Estimates, from a fitted model

TaTiV    ML-estimated shear modulus    41.7 gigapascals
Reminder to self: ML-estimated rigidity of BaSiTeS2 = 11 GPa.
This thesis concerns Eu2CaSb2, which has an ML-estimated polycrystalline shear modulus of 23.8 gigapascals.
entry: CaAl9Ge4 | ML-estimated modulus of rigidity | 34 gigapascals